Properties predicted by machine learning (not first-principles results)

crystal & symmetry & case & method & result \\
\hline
Sr8Zn7CdGa8Pd8 & Amm2 & - & ML-DFT (r2SCAN) & dip reflectance 47.3 % \\
RbNbO(P2O7) & P21/c & - & ML-DFT (r2SCAN) & bulk modulus (K) 27 GPa \\
Sc4Ni2MnIn & Pnma, no. 62 & - & ML-DFT (r2SCAN) & density of electronic states at ε_F 0.673 per eV per atom \\
rhombohedral TlErS2 (0001)/hexagonal YCuO2 (10-10) interface & - & - & ML-r2SCAN+rVV10 & closest atomic contact across the interface 2.92 angstrom \\
magnesium bromide (MgBr2) & Ibam, no. 72 & - & ML-r2SCAN+rVV10 and r2SCAN & polaron binding energy for electrons 48 meV \\
RbLiTiO3 & C2/c, no. 15 & - & ML-DFT (r2SCAN) & heat capacity per unit mass at constant volume and 298 K 0.617 J/(g K) \\
Na2Mn13Ge3 & I4/mmm, no. 139 & - & ML-DFT (r2SCAN) & DOS at the Fermi level 0.496 per eV per atom \\
Cu3W2O9 & Pca2_1, no. 29 & - & ML-DFT (r2SCAN) & maximum local magnetic moment 0.67 Bohr magnetons \\
MgFeTlO4 & P4122 & at 300 K & ML-r2SCAN+U & κ_ph 9.4 W/m-K \\
La2Co3RuSb4 & P-4m2, no. 115 & - & ML-DFT (r2SCAN) & cohesion energy calculated with SO coupling 4.30 eV per atom \\
Nb12VZn3 & Pmmn, no. 59 & - & ML-DFT (r2SCAN) & current spin polarization -2 % \\
Ca3AsBr3 & Pm-3m, no. 221 & - & ML-r2SCAN+rVV10 & Debye temperature T_D 291 K \\
Hf5AlGe2 & I4/mcm & - & ML-DFT (r2SCAN) & L* (CIELAB colour) 73.3 \\
Sr2YMo2CO9 & P21/c & - & ML-r2SCAN+U & dE_g/dP -7 meV/GPa \\
HfPd2ZnBi2 & I-42d & - & ML-DFT (r2SCAN) & density of electronic states at ε_F 0.0320 per eV per atom \\
ZrN2O5 & P-1, no. 2 & - & ML-r2SCAN+rVV10 & magnetic moment 0.000 μB/atom \\
Hf2Zr3AsC3N4 & C2/m, no. 12 & - & ML-DFT (r2SCAN) & L* (CIELAB colour) 64.6 \\
Sm2Fe3Ge5 & Ibam, no. 72 & - & ML-DFT (r2SCAN) & lowest unscreened intraband plasma energy over electric-field directions 1.53 eV \\
SrAs2Zn5 & Immm & - & ML-DFT (r2SCAN) & density of electronic states at ε_F 0.201 per eV per atom \\
Mg4BeSi2Bi2N4 & P-1, no. 2 & calculated at 300 K & ML-DFT (r2SCAN) & frequency below which phonons contribute 90% of κ_L 265 1/cm \\
FeB-type ZrGe (010)/orthorhombic HfSi (210) interface, lattice match 4 & - & - & ML-r2SCAN+rVV10 & closest atomic contact across the interface 2.50 angstrom \\
SrCr2Si2 & P-62c, no. 190 & - & ML-DFT (r2SCAN) & interband contribution to ε_2 at 3 eV 13.2 \\
PtMg2 & I4/mmm, no. 139 & - & ML-DFT (r2SCAN) & fraction of daylight transmitted by a 10-nm-thick film 34.5 % \\
CaRu2Zn2B & P4/mmm, no. 123 & - & ML-DFT (r2SCAN) & absorption cross section per particle volume (C_abs/V) for a small sphere immersed in water, 700 to 1350 nm 9.2 μm²/μm³ \\